Predictions of a model fitted to DFT for possibly hypothetical materials (not first-principles results).

| Formula | Space group | Theory | Result |
|---|---|---|---|
| C₃₀H₃₀N₂O₁₆Ho₂ | P1̄ | ML-r2SCAN+rVV10 shifted to the HSE06 gap | optical absorption edge at 10 μm⁻¹ (direct transitions only) 4.76 eV |
| Ba₃Sr₂Mn₃Cr₂Cu₁₅N₁₅ | P6̄m2 | ML-r²SCAN | absorption cross section per particle volume (C_abs/V) for a small sphere immersed in water, 700 to 1350 nm 6.15 μm²/μm³ |
| Sc7Zn4IrOs3 | P-3 | ML-r²SCAN | plasmonic quality factor −ε1/ε2 at 633 nm 0.07 |
| LaEr₂O₄F | P4/mmm | ML-r²SCAN | bulk modulus −V(∂P/∂V) 137 GPa |
| CoMo₈N₉ | P6̄m2 | ML-r²SCAN | cell volume per atom 10.09 A^3/atom |
| CoGaAl₄ | I4₁/amd | ML-r²SCAN | shear-wave speed cs 3.81 km/s |
| Sc₂ZnW₃O₁₃ | C2/c | ML-HSE | predicted direct band gap 4.83 eV |
| CsMgAlTe₃ | Cmcm | ML-HSE06+D3 | predicted direct band gap 2.08 eV |
| TiCoNiAs | F-43m | ML-r²SCAN | reflectivity at the dip wavelength 44.9 % |
| BaFe₂Zn₂Al | Cmcm | ML-r²SCAN | reflectance at 550 nm 52.2 % |
| Sc₃MgSi₃ | C2/m | ML-r²SCAN | Young's modulus E 158 GPa |
| Sr2CuAs2 | C2/m | ML-r2SCAN+rVV10 | ferromagnetic stabilization energy relative to the lowest competing magnetic order -12 meV per magnetic atom |
| V₃Zn | P3m1 | ML-r²SCAN | interband part of Im ε(ω) at a photon energy of 3 eV 21.3 |
| Ta2VAu3C6 | P63/mmc | ML-r²SCAN | net spin moment 0.000 μB/atom |
| Sr₅Ta₆Tc₄Sn₅O₃₅ | P1̄ | ML-r²SCAN | volumetric mass density 7.05 g cm⁻³ |
| SiBIN4 | R3 | ML-r²SCAN | max. longitudinal piezo coefficient e 0.25 C m⁻² |
| NbMnB4 | Pbam | ML-r²SCAN | Young's modulus E 474 GPa |
| ScHfIrGa | P4mm | ML-r²SCAN | bare intraband plasma frequency ħω_p 4.16 eV |
| Ca₄CeHoSi₆ | Pnnm | ML-r²SCAN | elastic modulus c66 49.3 GPa |
| Mn₃CdSP₂ | P4/mmm | ML-r2SCAN shifted to the HSE06 gap | optical absorption edge at 1 μm⁻¹ (direct transitions only) 1.68 eV |
| Fr₂CuBr₄ | C2/m | ML-r2SCAN+rVV10 | cohesive energy (E_coh) 3.04 eV/atom |
| MoNi₂Zn | P4/mmm | ML-r²SCAN | daylight transmission at 10 nm thickness 18.8 % |
| RbPbSbF₆ | P3 | ML-r2SCAN+U shifted to the HSE06 gap | birefringence at 589 nm 0.064 |
| YPdMo4 | Cmcm | ML-r²SCAN | interband part of Im ε(ω) at a photon energy of 2 eV 30.0 |
| Ta₂VRh | P4/mmm | ML-r²SCAN | reflectance at 450 nm 53.6 % |
| SrTc₂O₄(102) surface | Pbcm | ML-r²SCAN | predicted energy gap at the surface 0.23 eV |
| MnSiAs₂O₆ | R3̄ | ML-r2SCAN+U+rVV10 | ferromagnetic stabilization energy relative to the lowest competing magnetic order -4 meV per magnetic atom |
| CaLaAl₃OS₆ | P2₁ | ML-r2SCAN with spin–orbit coupling | valence-band spin-splitting coefficient α 0.0757 eV Å |
| BaGeSbO₆ | P312 | ML-r²SCAN | Ranganathan–Ostoja-Starzewski anisotropy index 1.38 |
| Cr₄SiS₈ | F4̄3m | ML-r²SCAN | minimum lattice thermal conductivity 1.05 W m⁻¹ K⁻¹ |
| ZrCu₆Ca₆ | Immm | ML-r²SCAN | interband part of Im ε(ω) at a photon energy of 5 eV 3.68 |
| Ti₄Ta₃C₂N₅ | R3̄m | ML-r²SCAN | volumetric mass density 9.6 g cm⁻³ |